{"compound": "Ca2Au3Si", "space_group": "No. 25", "method": "ML-DFT-r2SCAN", "maximum plasma frequency [eV]": 5.49}
{"compound": "Zn6Ni3MoIr4Rh", "space_group": "No. 1", "method": "ML-DFT-r2SCAN", "plasmonic quality factor −ε1/ε2 at 633 nm": 0.14}
{"compound": "FeSn2Zn3", "space_group": "No. 164", "method": "ML-DFT-r2SCAN", "density ρ [g/cc]": 7.37}
{"compound": "LaY3Si8Ru2Pt6", "space_group": "No. 2", "method": "ML-DFT-r2SCAN", "reflectance at 633 nm [%]": 46.8}
{"compound": "SnOsF6", "space_group": "C2/m", "method": "ML-r2SCAN+U", "paramagnetic Curie–Weiss temperature [K]": -9}
{"compound": "RaSr2Ca2F10", "space_group": "No. 139", "system": "at 300 K", "method": "ML-DFT-r2SCAN", "median τ of heat-carrying phonons [ps]": 6.3}
{"compound": "Cu3Sn(AsO4)4", "space_group": "No. 6", "system": "(10-2) surface plane, from the bulk band edges", "method": "ML-DFT-r2SCAN", "electron affinity [eV]": 7.49}
{"compound": "SrSSiO5", "space_group": "No. 15", "system": "(110) surface plane", "method": "ML-r2SCAN+U", "mean of the two principal surface stresses (tension positive) [N/m]": 0.37}